Task: estimate the ML-HSE06 hybrid DFT result for rhombohedral Bi1 Ca1 O6 Sr1 Ta1 [R3, No. 146].
Answer: estimated bandgap 4.47 eV

Task: estimate the ML-HSE06 hybrid DFT result for the (410) surface of GdTmClO2F [Pnma] (from the bulk band edges) (remark: 4f levels left out).
Answer: ionization potential 7.91 eV

Q: What does ML-r²SCAN+rVV10 give for Pb(001)/VC(110) (rock salt type) (remark: this method failed a lab check)?
A: The work of separation is 1.91 J m⁻².

Q: What does ML-r²SCAN+rVV10 give for tetragonal Li1 P1 Se4 Zn1(110) surface [I-4, No. 82]?
A: The ionization potential is 6.01 eV.

Task: estimate the ML-r²SCAN+U result for the (10-1) surface of Nb5Ni3Ag3O17 [C2].
Answer: specific surface energy 0.97 J m⁻²

Task: estimate the ML-HSE06 hybrid DFT result for a Sr interstitial (Sr(i)) in orthorhombic Sc2 Sr1 Te4 [Pnma, No. 62] (remark: further charges may be stable).
Answer: (+1/0) charge transition level above the VBM 1.09 eV

Task: estimate the ML-HSE06, on the structure from r²SCAN result for La2YPa6N3O15 [P21].
Answer: high-frequency dielectric constant (HSE06) 5.02

Task: estimate the ML-HSE06 with spin–orbit coupling result for Si0.40625Ge0.59375/ZnSe on Si(001) (remark: this method failed a lab check).
Answer: CBO (ZnSe relative to Si0.40625Ge0.59375) 0.08 eV